Surrogate-model predictions

zinc-blende ZnS, cadmium on the zinc site neighboring lanthanum on the zinc site by ML-estimated DFT-HSE06 -> binding energy for (Cd(Zn)-La(Zn))^+ formed from Cd(Zn)^0 + La(Zn)^+ (positive means attraction) 0.06 eV
zinc-blende SiGe, fluorine on the germanium site neighboring nitrogen on the silicon site, ordered alloy phase by estimated DFT-HSE06 -> binding energy for Fermi energy at mid-gap (positive means attraction) 2.41 eV
bixbyite In2O3 (space group Ia-3), C on O's site next to Sc on In's site by surrogate DFT-HSE06 -> binding energy for neutral defects (positive means attraction) 0.21 eV
wurtzite ZnO, carbon on the zinc site neighboring a zinc self-interstitial by ML-DFT-HSE06 (remark: shallow levels aren't counted) -> E_CBM - E(2+/+) 0.34 eV
HfZrO4 (space group Pc), Sc on Zr's site next to Ti on Zr's site, an ordered alloy by surrogate DFT-HSE06 -> binding energy for (Sc(Zr)-Ti(Zr))^- formed from Sc(Zr)^- + Ti(Zr)^0 (positive means attraction) 0.08 eV
β-Ga2O3 (space group No. 12), beryllium on the gallium site neighboring nickel on the gallium site by surrogate DFT-HSE06 -> binding energy for (Be(Ga)-Ni(Ga))^0 formed from Be(Ga)^0 + Ni(Ga)^0 (positive means attraction) 0.55 eV
cubic Sc2O3, chlorine on the oxygen site neighboring nitrogen on the oxygen site by estimated DFT-HSE06 -> binding energy for (Cl(O)-N(O))^+ formed from Cl(O)^+ + N(O)^0 (positive means attraction) 0.21 eV
zinc-blende GaP (space group No. 216), carbon on the phosphorus site neighboring nitrogen on the phosphorus site by surrogate DFT-HSE06 -> binding energy for Fermi energy at the conduction band edge (positive means attraction) -0.04 eV
ZnTe (space group F-43m), Br migration by the interstitial mechanism, zinc-blende, charge -1 by estimated DFT-r2SCAN -> migration barrier 0.92 eV
α-CaF2, beryllium interstitial neighboring a copper interstitial by ML-DFT-HSE06 -> binding energy for (Be(i)-Cu(i))^+ formed from Be(i)^0 + Cu(i)^+ (positive means attraction) 0.85 eV
monoclinic HfO2, calcium on the hafnium site neighboring a nitrogen interstitial by ML-DFT-HSE06 -> binding energy for Fermi energy at the conduction band edge (positive means attraction) -0.92 eV
AlN (space group No. 186), iron interstitial migration, wurtzite, q = +1 by surrogate DFT-r2SCAN -> migration barrier 1.25 eV
rhombohedral AlLaO3 (space group No. 167), manganese on the aluminum site neighboring a missing lanthanum atom by estimated DFT-HSE06 (remark: shallow levels aren't counted) -> E(2+/+) - E_VBM 0.2 eV
B1 MgO, sodium on the magnesium site neighboring nickel on the magnesium site by surrogate DFT-HSE06 (remark: shallow levels aren't counted) -> E(0/-) - E_VBM 1.77 eV
GaSb (space group No. 216), iodine interstitial migration, zinc-blende, q = -1 by estimated DFT-r2SCAN -> migration barrier 1.1 eV
sphalerite-type CdTe, silver on the cadmium site neighboring carbon on the tellurium site by ML-DFT-HSE06 (remark: shallow levels aren't counted) -> E(2-/3-) - E_VBM 0.97 eV
m-ZrO2, zinc on the zirconium site neighboring a lithium interstitial by ML-predicted DFT-HSE06 -> binding energy for Fermi level at the host's own trapped hole's level (positive means attraction) 0.44 eV
zinc-blende GaAs (space group No. 216), lanthanum on the gallium site neighboring oxygen on the arsenic site by estimated DFT-HSE06 -> binding energy for Fermi energy at mid-gap (positive means attraction) 1.07 eV
CuAu-I ordered InGaAs2 (space group P-4m2), Ag on Ga's site next to B on Ga's site, an ordered alloy by estimated DFT-HSE06 -> binding energy for (Ag(Ga)-B(Ga))^0 formed from Ag(Ga)^0 + B(Ga)^0 (positive means attraction) 0.15 eV
α-GaN, molybdenum on the gallium site neighboring a missing gallium atom by estimated DFT-HSE06 (remark: shallow levels aren't counted) -> E(2+/+) - E_VBM 0.66 eV
α-quartz GeO2 (space group P3121), Be on Ge's site next to Si on Ge's site by estimated DFT-HSE06 -> binding energy for (Be(Ge)-Si(Ge))^2- formed from Be(Ge)^2- + Si(Ge)^0 (positive means attraction) -0.02 eV
h-BN (space group No. 194), oxygen on the nitrogen site neighboring a beryllium interstitial by ML-DFT-HSE06 -> binding energy for neutral defects (positive means attraction) 0.77 eV
C (space group Fd-3m), As on C's site next to interstitial Ni by ML-predicted DFT-HSE06 (remark: shallow levels aren't counted) -> E(+/0) - E_VBM 2.64 eV
Si (space group Fd-3m), W migration by the interstitial mechanism, diamond-cubic, charge 0 by ML-estimated DFT-r2SCAN -> migration barrier 1.93 eV